{"compound": "Mg2TaN3", "space_group": "C2/c", "system": "at 300 K", "method": "ML-r²SCAN", "lattice thermal conductivity κ_pure of isotopically pure material [W/m·K]": 21.6}